Estimates, from a fitted model

Columns: ML-estimated E_g [electronvolts]; ML-estimated thermal conductivity [W/(m K)]; ML-estimated Young's modulus [GPa]; ML-estimated bulk modulus [GPa]; ML-estimated Debye temperature [kelvins]
SbSe₅Tl₃Zn₂: 1.47, 0.435, 34.7, 26, 146
In0.26Al0.74N (P63mc): 3.89, 21.2, 256, 180, 684
Zn0.4Be0.6O: 5.90, 17.5, 239, 180, 726
Cu₁.₅K₁.₅S₄: 1.49, 1.81, 32.4, 26, 236
Li₂Ge₃H₈Si₂O₉: 5.34, 1.69, 45.0, 29, 370
Ba₁.₉₆Pb₀.₀₄MnAg₁.₈₆Se₂O₂: 1.20, 1.16, 80, 60, 212
Cs0.89Rb0.11GaS2: 3.81, 1.13, 28.3, 24, 185
trigonal Cs₃Sb₂Br₁.₁₆I₇.₈₄ (P3̄m1): 1.98, 0.258, 17.0, 13, 113
Sn3Cl0.08O3.92: 2.42, 3.26, 63, 39, 287
Bi₀.₅₉Dy₀.₄₁VO₄: 2.60, 2.06, 107, 110, 340
GeB₃: 1.98, 35.1, 281, 140, 797
CoCrClC₈O₈: 3.25, 3.90, 33.7, 27, 314
BaPrCu0.96Ag0.04S3: 2.19, 1.02, 75, 55, 265
Ga₁.₉₈Mn₀.₀₂O₃: 4.74, 12.8, 222, 190, 559
In₄Se₂.₂₅SO₀.₇₅: 1.41, 1.57, 43.8, 37, 180
Al0.72Ga0.28As: 2.18, 18.4, 107, 74, 371